As2CuFe2O2Sr2 is characterized by an ML-estimated Debye temperature of 240 kelvin. As2LuRh2 is characterized by an ML-estimated Debye temperature of 330 kelvin.